Compound & Space group & Functional & Result \\
\hline
MoWS6 & Pm & ML-r2SCAN & ρ 4.77 g/cm³ \\
Au$_3$Ge$_2$Si$_2$ & C2/m, No. 12 & ML-r2SCAN+rVV10 & ρ 9.7 g/cm³ \\
Sr$_2$Pt$_5$In & I4mm, No. 107 & ML-r2SCAN & tensile modulus 105 GPa \\
NaPt$_2$S$_3$ & P6$_3$mc, No. 186 & ML-r2SCAN shifted to the HSE06 gap & predicted E$_{onset}$ − E$_g$ 0.092 eV \\